Please note that all values here are machine-learned estimates of the indicated method's results, not actual calculations or measurements. Some random noise has been added.

Note on the Pd-on-Si substitution next to Hf on the Si sublattice in SiGe: binding energy (separated minus paired, all defects neutral) with ML-HSE06 is 1.27 eV.
When the Te_Si substitutional defect at the plane of contact between Ta3Au and Si(110) (remark: an idealized interface) is treated with ML-r2SCAN, the segregation energy (best interface site versus semiconductor bulk, negative values favour pile-up) is -1.9 eV.
If ML-HSE06 is used for the Sc-on-Si substitution paired with F substituting for Si at nearest-neighbour distance in SiGe (F-43m) (remark: all defects neutral), the resulting pairwise binding energy is about 2.3 eV.
The separation energy per unit area (after relaxation, impurity kept on the side that minimizes the energy) that ML-r2SCAN+rVV10 assigns to AlF3(01-12) (rhombohedral trifluoride structure) coated with Zn(0001), with O at an areal density of 8.3 nm^-2 at the boundary (remark: this method failed a lab check: a work of adhesion's change between two substrates) is 0.43 J/m2.
The ML-r2SCAN number for the relaxed adhesion energy (work per area to split the interface, minimized over which surface keeps the impurity) of the interface between K(110) and TaN(110) (rock salt structure) containing P at 0.33 monolayer coverage (remark: not checked against measurements) is about 1.16 J/m2.
ML-r2SCAN predicts the bulk-to-interface segregation energy for one B atom in an interstitial position placed at the HfRh3-on-Si(110) interface (remark: an idealized interface) to be -4.2 eV.
For the defect binding energy (pair and separate parts all uncharged, positive means bound) of Al occupying one Si site as a nearest neighbour of Zr occupying one Si site in SiGe, ordered as zinc blende (the real alloy is random), ML-HSE06 yields about 0.3 eV.
As for the Tl(0001)-on-rhombohedral MoB2-type MoB2(01-12) interface carrying Cl at a coverage of 1.50 ML (remark: not checked against measurements), the relaxed work of separation (cost per unit area of detaching the film, with the impurity on the more favourable face) with ML-r2SCAN comes out at 1.78 J/m².
